# Machine-learning estimates for real and hypothetical materials

When Rb2Se·5H2O in Cmcm is calculated with ML-r²SCAN+rVV10, the me* is 0.4 m₀.

When LaNiO3 in Pm-3m is calculated with ML-r²SCAN+U, the formation energy from the elements is -2.5 eV per atom.

We ran ML-r²SCAN on P in Al at 900 K and found that its grain boundary segregation free energy is -0.6 eV.

We ran ML-r²SCAN with HSE06 band edges on YPt2 on AlGaN2(000-1) (remark: this method failed a lab check) and found that its n-type SBH is 1.4 eV.